crystal, method, interface energy per unit area [J m⁻²]
MoN on an AlGaAs2(001) substrate, ML-r2SCAN, -2.70